amorphous 87SnO₂·13BaO
functional: ML-r2SCAN+rVV10
remark: a learned potential made the glass
per-atom formation energy: -1.87 eV per atom